Approximate values from a learned model

ML-r²SCAN run on Rh11Fe5 (Pm) finished: cohesive energy with spin-orbit coupling = 5.1 eV/atom
ML-r²SCAN run on RuRh7 (Fm-3m) finished: cohesive energy with spin-orbit coupling = 5.3 eV/atom
ML-r²SCAN run on TaPt14Mo (Cmmm) finished: cohesive energy with spin-orbit coupling = 5.7 eV/atom
ML-r²SCAN run on Ca3Zn6Cu12Pd2Rh (R3) finished: cohesive energy with spin-orbit coupling = 3.3 eV/atom
ML-r²SCAN run on HfScSb2 (P6_3mc) finished: cohesive energy with spin-orbit coupling = 4.6 eV/atom
ML-r²SCAN run on Mn5AuB (P4/mmm) finished: cohesive energy with spin-orbit coupling = 3.9 eV/atom
ML-r²SCAN run on CaRuSiSe5 (P212121) finished: cohesive energy with spin-orbit coupling = 4.0 eV/atom
ML-r²SCAN run on Co4RhMg3 (C2/m) finished: cohesive energy with spin-orbit coupling = 3.7 eV/atom
ML-r²SCAN run on V2Rh3Pd4 (C2/m) finished: cohesive energy with spin-orbit coupling = 4.9 eV/atom
ML-r²SCAN run on Mg3CrAu12 (P4/mmm) finished: cohesive energy with spin-orbit coupling = 3.6 eV/atom
ML-r²SCAN run on HfCu5Au7 (Imm2) finished: cohesive energy with spin-orbit coupling = 4.1 eV/atom
ML-r²SCAN run on Y2PtSi (P2_1/m) finished: cohesive energy with spin-orbit coupling = 5.6 eV/atom
ML-r²SCAN run on Ca7Zr2Sc2S3 (Cmcm) finished: cohesive energy with spin-orbit coupling = 3.9 eV/atom
ML-r²SCAN run on CdGaTaO5 (C2/c) finished: cohesive energy with spin-orbit coupling = 5.5 eV/atom
ML-r²SCAN run on Hf2ZrNiPd2Ge3 (Amm2) finished: cohesive energy with spin-orbit coupling = 5.4 eV/atom
ML-r²SCAN run on TiMnNbSiIr6 (F-43m) finished: cohesive energy with spin-orbit coupling = 6.4 eV/atom
ML-r²SCAN run on Dy3InO6 (R-3) finished: cohesive energy with spin-orbit coupling = 6.5 eV/atom
ML-r²SCAN run on CaFe3B4Pt6 (P1) finished: cohesive energy with spin-orbit coupling = 5.5 eV/atom
ML-r²SCAN run on Nb3GaRh2 (P4mm) finished: cohesive energy with spin-orbit coupling = 5.8 eV/atom
ML-r²SCAN run on Sr2Ni5Zn12 (R-3m) finished: cohesive energy with spin-orbit coupling = 2.5 eV/atom
ML-r²SCAN run on Mg2Pt2Cd (Immm) finished: cohesive energy with spin-orbit coupling = 3.6 eV/atom
ML-r²SCAN run on LaGdMg4Zn2 (F-43m) finished: cohesive energy with spin-orbit coupling = 2.4 eV/atom
ML-r²SCAN run on Y2PdSn (P21/m) finished: cohesive energy with spin-orbit coupling = 4.8 eV/atom
ML-r²SCAN run on Ta44VB90 (C2/m) finished: cohesive energy with spin-orbit coupling = 7.4 eV/atom